Estimates for ideal, clean interfaces

| compound | method | remark | result |
|---|---|---|---|
| Fm-3m TiN(100) on F-43m TaRuSb(110) | ML-predicted r2SCAN+rVV10 | this method failed a lab check: work of separation | interface separation energy 1.84 J/m2 |
| Au(001) on Mg-ended MgB2(0001) (aluminium diboride structure) | ML-predicted r2SCAN+rVV10 | this method has passed no lab check, and failed one on pairs that react | work of interfacial separation per unit area 3.12 J/m2 |
| TiSi$_2$(010) (Fddd)/cubic ScPd$_3$(111) stack | ML-predicted r2SCAN+rVV10 | - | interface separation energy 3.32 J/m2 |
| orthorhombic Mo$_2$C(010)/cubic Rb$_2$S(111) stack | ML-predicted r2SCAN+rVV10 | this method failed a lab check: work of separation | interface separation energy 0.92 J/m2 |